# Predictions of a model fitted to DFT for materials that may not exist (not first-principles results)

When bismuth(0001)/indium oxide (0001) (corundum type) is calculated with ML-r²SCAN+rVV10 (remark: this method failed a lab check), the ideal work of separation (W_sep) is 0.7 J/m^2.

We ran ML-r²SCAN+rVV10 on monoclinic SnPuCl4 in C2/c and found that its mh* is 16 m_0.

We ran ML-r2SCAN on trigonal Ca2Y2As6Pt7 in P-3m1 and found that its shear elastic modulus is 29 GPa.

We ran ML-r2SCAN on amorphous Ni15P34Zr51 (remark: a learned potential made the glass) and found that its density ρ is 6.2 g/cm^3.

We ran ML-r²SCAN+rVV10 on trigonal PtSiS4 in P-3m1 (temperature: 300) and found that its κL (avg., isotopically pure, 300 K, r2SCAN-BTE) is 52 W/mK.

We ran ML-r2SCAN on the (21-31) surface of Ti3AuAl3Si2 in P-62m and found that its specific surface energy is 1.5 J/m^2.

When boron on the nitrogen site in orthorhombic YAl4N5 in Cmc21 is calculated with ML-r²SCAN+rVV10 with HSE06 band edges (remark: further charges may be stable), the (0/+1) level relative to the valence band maximum is 1.6 eV.

We ran ML-r²SCAN+rVV10 on amorphous Si0.87Na0.13O1.805 (remark: a learned potential made the glass) and found that its tensile modulus is 63 GPa.